These calculated values have been blurred a little, so none is exact.

When a complex of C replacing Al and Ga replacing Al in α-alumina is treated with approximate r²SCAN, the metastable transition level above valence band (-2/-3) is about 5.2 eV.
Within the approximate r²SCAN+rVV10 with HSE06 band edges approximation, the valence offset (film less substrate) for defect chalcopyrite ZnAl2Se4 (100) on cubic Cs2TeBr6 (100) takes the value about -1.93 eV.
For a complex of La replacing Zr and La replacing Zr in zirconium silicate (ZrSiO4) (#141), we find the approximate HSE06 metastable transition level below conduction band (+1/0) to be about 6.11 eV.
We consider diffusion of Ti-site Ag via Ti vacancies in hcp titanium (#194), for which the approximate r²SCAN activation energy of diffusion is 3.41 eV.
For a system consisting of In0.1875Al0.4375Ga0.375N/GaN on GaN(0001) (remark: this method failed a lab check: barrier for holes), the approximate HSE06 + SOC hole barrier from the first layer into the second is 0.01 eV.
With the approximate HSE06 functional, the transition level above valence band (-1/-3) for a complex of Al replacing Hf and Ba replacing Hf in monoclinic hafnium oxide (remark: the host may rearrange around Al_Hf–Ba_Hf(-1)) works out to 2.29 eV.
Within the approximate HSE06 approximation, the binding energy (positive if they attract) (Fermi level at the valence band's top) for a complex of substitutional P and the Ni interstitial in c-silicon takes the value 0.02 eV.
The value we adopt for the approximate r²SCAN+rVV10 work of separation of P63/mmc SrCuAs(0001) on P63/mmc MoS2(0001) is about 0.96 J/m².
Question: For Cu(111) on B-ended TaB2(0001) (aluminium diboride structure), what is the work of separation in approximate r²SCAN+rVV10? Answer: 2.87 J/m².
Approximate r²SCAN predicts the segregation energy (from the interior of Si0.5Ge0.5) for substitutional B on Ge or Si sites at the Si0.5Ge0.5/Si(110) interface (1.19 × 10¹⁴ atoms per square centimeter) (remark: the alloy is an ordered stand-in) to be 0.1 eV.
Approximate HSE06 predicts the binding energy (positive if they attract) (between neutral defects) for a complex of S replacing As and S replacing As in CuAu-I ordered InGaAs2 (#115, ordered alloy structure) to be about -0.18 eV.
The hole barrier from the first layer into the second obtained with approximate dielectric-dependent hybrid + SOC for β-Ga1.25Al0.75O3/β-Ga1.75Al0.25O3 on β-Al0.75Ga1.25O3(001) (remark: this method failed a lab check: barrier for holes) is about -0.1 eV.
The approximate HSE06 (Ansatz, unrelaxed) data give the shift of the electron barrier for P-doped a-Ti0.33(Si,Ge)0.67/Si0.5Ge0.5 contact sample 4 (dopant on Si site 1, plane 5, coordination: 1 Ge + 3 Si) as about -1.0 eV.
For reference, the approximate PBE0 binding energy (positive if they attract) (Be_Ga(+1) + C_O(+4) → Be_Ga–C_O(+5)) for Be on Ga's site next to C on O's site in β-Ga2O3 (C2/m) (remark: Be_Ga–C_O(+5) has rearranged away from the named sites; Be_Ga–C_O(+5) may not be converged) is about 4.8 eV.
